Surrogate-model predictions for possibly hypothetical materials (not calculations)

With ML-r2SCAN+rVV10, we obtain for Cd₃Hg₂Se₃S₂ in C222 a shear modulus of elasticity of 13.9 GPa.
Calculations on the Gd_{Cd} defect in CdCu₂SiTe₂Se₂ in Fmm2 (under the most favorable growth conditions for the defect) with ML-r2SCAN+rVV10 with HSE06 band edges (remark: further charges may be stable) yield a ΔHf (EF = E_VBM + Eg/2) of 1.39 eV.
Calculations on NiZn on AlN(000-1) with ML-DFT (r2SCAN) yield an interfacial energy of 1.97 J/m².
Calculations on the (10-1) surface of Nb2SeS5 in P-1 with ML-r2SCAN+rVV10 yield a surface energy of 0.23 J/m².
Calculations on the (121̄) surface of Sc₃GdO₆ in P2₁/m (from the bulk band edges) with ML-hybrid DFT (HSE06) yield an ionization energy of 7.23 eV.
Calculations on olivine-type Mg₂SiSe₄ with ML-DFT (r2SCAN) yield an electronic dielectric permittivity εel (r2SCAN meta-GGA) of 5.58.
Calculations on BiIrCa₄ in C2/c with ML-hybrid DFT (HSE06) yield an estimated band-gap energy of 0.00 eV.
With ML-DFT (r2SCAN), we obtain for a-Ti₀.₇Nb₀.₁₈La₀.₁₂O₂.₀₃ (remark: a learned potential made the glass) a low-frequency dielectric constant of 30.1.